Sm₇VO₄Se₈ (Pbam, no. 55) / ML-DFT (r2SCAN) / distance to the next valence band of its spin 0.005 eV
ordered Na₁.₅Li₀.₅NpSe₃ (C2/m, no. 12) / ML-r2SCAN+rVV10 / distance to the next valence band of its spin 0.009 eV
Au₂AgSb (Pmmm, no. 47) / ML-DFT (r2SCAN) / Young's modulus 57 GPa
Ti₂TmMo (P4/mmm, no. 123) / ML-DFT (r2SCAN) / interband ε2 (3 eV) 18.0